Estimated by a model fitted to DFT

## GaInO4Zn (P2/m, #10), complex formed by As at the In position and Sn at the In position (AsIn–SnIn), an ordered alloy
ML-HSE06 hybrid DFT results
association energy (As_In²⁺ + Sn_In¹⁺ → (As_In–Sn_In)³⁺, positive if bound): -0.58 eV